ML estimates for materials that may not exist (not first-principles results).

Os-doped Au at 600 K
functional: ML-r2SCAN
free energy change per solute atom on segregation from the bulk to grain boundaries: -0.10 eV

Bi₂ZnTiMoO₉ in #5
functional: ML-r²SCAN+rVV10
remark: without LO-TO splitting
top zone-centre optical mode: 875 cm-1

Pt₃Be on amorphous ZrO₂
functional: ML-r2SCAN
remark: a learned potential made the glass; this method failed a lab check
EWF: 4.91 eV

Hf-Nb-Sr-O glass (cation ratio Hf:Nb:Sr = 65:19:16)
functional: ML-r2SCAN
remark: a learned potential made the glass
zero-frequency dielectric constant: 18.4